Estimates, from a fitted model

# ML-estimated Debye temperature [K]; ML-estimated temperature of fusion [kelvin]; ML-estimated atomic volume [Å³]; ML-estimated Young modulus [GPa]
LaCr4P12 is 560 1521 15.05 216
Tb-Er compound Tb0.4Er0.6 is 177 1578 31.0 62
sodium copper platinum oxide (NaCu3Pt4O12) is 370 1343 10.53 173
Re2SnC10I2O10 is 186 751 19.87 20.8
hafnium gallium silicide (Hf3GaSi) is 317 2147 18.81 207
Si0.8Ga0.2 is 480 1031 19.50 125
C18H4Ba12Pb is 208 1274 21.1 41.5
zirconium cadmium carbide (Zr2CdC) is 365 1897 17.90 165